Output of a DFT surrogate for real and hypothetical materials:

Calculations on Si15Mo5Se16 in #25 with ML-r²SCAN yield an electrical resistivity at 300 K of 58 μΩ-cm.
With ML-PBEsol+SOC, we obtain for YHfZr3N5 in #166 an electrical resistivity at 300 K of 15.5 μΩ-cm.
With ML-PBEsol, we obtain for RuNi3B4 in #25 an electrical resistivity at 300 K of 20.2 μΩ-cm.
With ML-PBEsol+SOC, we obtain for Mg2MoSe3 in P4/nmm an electrical resistivity at 300 K of 56 μΩ-cm.
With ML-r²SCAN, we obtain for Mo3Bi in #157 an electrical resistivity at 300 K of 47 μΩ-cm.
With ML-r²SCAN, we obtain for La3YZn12Cu5 in #22 an electrical resistivity at 300 K of 53 μΩ-cm.
Calculations on Ti3C in #12 with ML-PBEsol+SOC yield an electrical resistivity at 300 K of 77 μΩ-cm.
With ML-PBEsol, we obtain for Y6Nb5Zn3N9 in Fd-3m an electrical resistivity at 300 K of 84 μΩ-cm.
With ML-r²SCAN, we obtain for MgNi5Sb in #123 an electrical resistivity at 300 K of 16.6 μΩ-cm.
Calculations on Pt5TlAs in I-43m with ML-PBEsol+SOC yield an electrical resistivity at 300 K of 43.2 μΩ-cm.
Calculations on CaC6 in #191 with ML-PBEsol yield an electrical resistivity at 300 K of 14.0 μΩ-cm.
With ML-r²SCAN, we obtain for Y2NiGaSi5 in Amm2 an electrical resistivity at 300 K of 32.9 μΩ-cm.
With ML-r²SCAN, we obtain for Ni3CaC in #221 an electrical resistivity at 300 K of 39.3 μΩ-cm.
With ML-r²SCAN, we obtain for MgOs4Zn2Si in R3 an electrical resistivity at 300 K of 69 μΩ-cm.
Calculations on La2Ga in #139 with ML-r²SCAN yield an electrical resistivity at 300 K of 103 μΩ-cm.
Calculations on Ti2Ga5 in #127 with ML-PBEsol yield an electrical resistivity at 300 K of 28.2 μΩ-cm.
Calculations on ZrRh2 in #227 with ML-r²SCAN yield an electrical resistivity at 300 K of 44.2 μΩ-cm.
Calculations on CoAl6Si2 in #63 with ML-r²SCAN yield an electrical resistivity at 300 K of 18.0 μΩ-cm.
With ML-r²SCAN, we obtain for CoPd2Te6 in #162 an electrical resistivity at 300 K of 30.1 μΩ-cm.
Calculations on Lu3Ge2 in Pnnm with ML-r²SCAN yield an electrical resistivity at 300 K of 100 μΩ-cm.
With ML-r²SCAN, we obtain for HfTaP2 in Pmmn an electrical resistivity at 300 K of 30.8 μΩ-cm.
With ML-r²SCAN, we obtain for Sc3TlGe in Pm-3m an electrical resistivity at 300 K of 59 μΩ-cm.
Calculations on Mg2HfIr2Ag in #123 with ML-r²SCAN yield an electrical resistivity at 300 K of 8.8 μΩ-cm.
With ML-r²SCAN, we obtain for Y3Zr14C15 in #63 an electrical resistivity at 300 K of 40.9 μΩ-cm.
With ML-PBEsol, we obtain for Al7Cr6Rh in #14 an electrical resistivity at 300 K of 108 μΩ-cm.
With ML-r²SCAN, we obtain for ZnGaGe in #194 an electrical resistivity at 300 K of 14.4 μΩ-cm.
Calculations on HfZrPd2Cu2In2 in #115 with ML-r²SCAN yield an electrical resistivity at 300 K of 32.2 μΩ-cm.
Calculations on Y6CrS8 in Fm-3m with ML-r²SCAN yield an electrical resistivity at 300 K of 57 μΩ-cm.
With ML-r²SCAN, we obtain for HfTiBeCdC3 in #12 an electrical resistivity at 300 K of 27.9 μΩ-cm.
Calculations on Pa2TcH in #119 with ML-r²SCAN yield an electrical resistivity at 300 K of 36.4 μΩ-cm.
Calculations on Ti2GeC in P63/mmc with ML-r²SCAN yield an electrical resistivity at 300 K of 17.1 μΩ-cm.
Calculations on Ti6In6Ge3TeC in #63 with ML-r²SCAN yield an electrical resistivity at 300 K of 67 μΩ-cm.